Estimates from a network trained on simulations for real and hypothetical materials (not calculations)

Formula, Theory, Result
CdSe(10-10) [P6₃mc]/Mg₂Sn(111) [Fm-3m] stack, ML-r2SCAN+rVV10 with HSE06 band edges, VBO (CdSe relative to Mg₂Sn) -1.73 eV
"GaN(10-10) [P6₃mc]/CdS(111)B [F-43m] stack, coincidence cell 3", ML-r2SCAN+rVV10 with HSE06 band edges, VBO (GaN relative to CdS) 0.07 eV